Estimates for ideal, clean interfaces

Formula & Method & Remark & Work of separation [J/m²] \\
\hline
hexagonal WC(11-20) grown on WC-type ZrTe(10-10) & surrogate r²SCAN+rVV10 & - & 1.3 \\
tetragonal YSi2(001) grown on cubic BN(100) & surrogate r²SCAN+rVV10 & this method failed a lab check: work of separation & 2.1 \\
tetragonal Ni3P(101) grown on orthorhombic RuSb2(110) & surrogate r²SCAN+rVV10 & this method failed a lab check: work of separation & 2.5 \\
I41/amd YSi2(103) on Immm Ti3B4(001) & surrogate r²SCAN+rVV10 & - & 2.9 \\
bcc Mo(110) grown on β′-TaRu(101) & surrogate r²SCAN+rVV10 & - & 5.7 \\
pyrite-type PtAs2(110) grown on half-Heusler LiZnN(110) & surrogate r²SCAN+rVV10 & - & 1.3 \\
wurtzite-stannite Cu2MgSiSe4(010) grown on tetragonal Dy2O2Te(101) & surrogate r²SCAN+rVV10 & - & 0.6 \\
tetragonal FePt(001) grown on rhombohedral Ni3C(10-14) & surrogate r²SCAN+rVV10 & - & 4.4 \\
tetragonal Hf3Te2(001) grown on hexagonal Re(0001) & surrogate r²SCAN+rVV10 & - & 1.4 \\
V-terminated V3Si(001) (A15 structure)/V(110) interface & surrogate r²SCAN+rVV10 & this method has passed no lab check, and failed one on pairs that react & 5 \\
tetragonal Ba3SiO5(112) grown on hexagonal NaO(10-10) & surrogate r²SCAN+rVV10 & - & 0.9 \\
P63/mmc Hf(10-11) on P63/mmc Cd(10-11) & surrogate r²SCAN+rVV10 & - & 3 \\